Estimates for ideal, clean interfaces

{"formula": "P4/mmm TiAl(001) on C2/m Pt3Si(110)", "xc": "surrogate r2SCAN+rVV10", "work of interfacial separation [J m⁻²]": 5.24}
{"formula": "cubic ZrO2(111) deposited on ZnGeAs2(110)", "xc": "surrogate r2SCAN+rVV10", "work of interfacial separation [J m⁻²]": 0.56}
{"formula": "Ti2AlN(0001) deposited on ZrSiS(001)", "xc": "surrogate r2SCAN+rVV10", "work of interfacial separation [J m⁻²]": 3.18}
{"formula": "Mo2GaC(0001) deposited on CdAs2(100)", "xc": "surrogate r2SCAN+rVV10", "remark": "this method failed a lab check: work of separation", "work of interfacial separation [J m⁻²]": 2.64}
{"formula": "Hf5Si3(10-10) deposited on Cs2PtC2(10-10)", "xc": "surrogate r2SCAN+rVV10", "remark": "this method failed a lab check: work of separation", "work of interfacial separation [J m⁻²]": 0.63}
{"formula": "PaAs2(001) deposited on ZrSiS(001)", "xc": "surrogate r2SCAN+rVV10", "work of interfacial separation [J m⁻²]": 0.44}
{"formula": "tetragonal YSi2(103) deposited on Y2C(0001)", "xc": "surrogate r2SCAN+rVV10", "work of interfacial separation [J m⁻²]": 2.2}
{"formula": "Pm-3m LaMg(110) on P41212 SiO2(100)", "xc": "surrogate r2SCAN+rVV10", "remark": "this method failed a lab check: work of separation", "work of interfacial separation [J m⁻²]": 3.09}
{"formula": "YPt3(100) deposited on MgMoN2(10-12)", "xc": "surrogate r2SCAN+rVV10", "remark": "this method failed a lab check: work of separation", "work of interfacial separation [J m⁻²]": 2.89}
{"formula": "PrHg(100) deposited on BiOCl(001)", "xc": "surrogate r2SCAN+rVV10", "remark": "this method failed a lab check: work of separation", "work of interfacial separation [J m⁻²]": 1.4}
{"formula": "Er(0001) deposited on AlSb(110)", "xc": "surrogate r2SCAN+rVV10", "remark": "this method failed a lab check: work of separation", "work of interfacial separation [J m⁻²]": 2.12}
{"formula": "KCl(100) deposited on AgGaSe2(101)", "xc": "surrogate r2SCAN+rVV10", "work of interfacial separation [J m⁻²]": 0.24}
{"formula": "PdCoO2(01-12) deposited on GeSe(100)", "xc": "surrogate r2SCAN+rVV10", "remark": "this method failed a lab check: work of separation", "work of interfacial separation [J m⁻²]": 0.89}
{"formula": "Sr2Ru3O10(10-1) deposited on ZrSe3(001)", "xc": "surrogate r2SCAN+rVV10", "remark": "this method failed a lab check: work of separation", "work of interfacial separation [J m⁻²]": 0.44}
{"formula": "tetragonal YSi2(001) deposited on GdSb(100)", "xc": "surrogate r2SCAN+rVV10", "work of interfacial separation [J m⁻²]": 1.39}
{"formula": "Ru(10-10) deposited on Ca2PI(0001)", "xc": "surrogate r2SCAN+rVV10", "remark": "this method failed a lab check: work of separation", "work of interfacial separation [J m⁻²]": 0.84}
{"formula": "Au(100) deposited on Cu2CdSnS4(001)", "xc": "surrogate r2SCAN+rVV10", "remark": "this method failed a lab check: work of separation", "work of interfacial separation [J m⁻²]": 0.92}
{"formula": "Fddd Ag2SO4(111) on R-3m Th3N4(0001)", "xc": "surrogate r2SCAN+rVV10", "work of interfacial separation [J m⁻²]": 1.41}
{"formula": "Rh(100) deposited on YB12(100)", "xc": "surrogate r2SCAN+rVV10", "work of interfacial separation [J m⁻²]": 5.85}
{"formula": "YIr2(111) deposited on TaN(11-20) [P-62m]", "xc": "surrogate r2SCAN+rVV10", "work of interfacial separation [J m⁻²]": 3.17}
{"formula": "NbTe4(110) deposited on Os(10-10)", "xc": "surrogate r2SCAN+rVV10", "work of interfacial separation [J m⁻²]": 1.98}
{"formula": "TiIr3(100) deposited on ZrB2(11-20)", "xc": "surrogate r2SCAN+rVV10", "work of interfacial separation [J m⁻²]": 5.35}
{"formula": "Zr(0001) on Li2O(110) (antifluorite structure)", "xc": "surrogate r2SCAN+rVV10", "remark": "this method failed a lab check: a work of adhesion's change between two substrates", "work of separation (WoS) [J m⁻²]": 1.74}
{"formula": "CuAl2(110) deposited on Sc3InN(111)", "xc": "surrogate r2SCAN+rVV10", "work of interfacial separation [J m⁻²]": 2.59}
{"formula": "triclinic HfZrO4(001) [baddeleyite (001)] deposited on MgSiN2(010)", "xc": "surrogate r2SCAN+rVV10", "work of interfacial separation [J m⁻²]": 3.21}
{"formula": "Bi2TeO5(100) deposited on MoO3(100)", "xc": "surrogate r2SCAN+rVV10", "work of interfacial separation [J m⁻²]": 0.32}
{"formula": "P213 PtAl(111) on Im-3m Nb(110)", "xc": "surrogate r2SCAN+rVV10", "work of interfacial separation [J m⁻²]": 4.16}
{"formula": "Pm-3m LiTl(110) on Pnma P2O5(100)", "xc": "surrogate r2SCAN+rVV10", "remark": "this method failed a lab check: work of separation", "work of interfacial separation [J m⁻²]": 0.93}
{"formula": "Pnma SrNbO3(100) on Fm-3m TbAs(100)", "xc": "surrogate r2SCAN+rVV10", "work of interfacial separation [J m⁻²]": 1.7}
{"formula": "P4/mmm FePd(001) on P63/mmc Pt2Si3(10-10)", "xc": "surrogate r2SCAN+rVV10", "work of interfacial separation [J m⁻²]": 3.53}
{"formula": "cubic ZrO2(111) deposited on V2O5(001)", "xc": "surrogate r2SCAN+rVV10", "work of interfacial separation [J m⁻²]": 0.47}
{"formula": "CdSnAs2(110) deposited on Cu2ZnSiTe4(110)", "xc": "surrogate r2SCAN+rVV10", "work of interfacial separation [J m⁻²]": 0.74}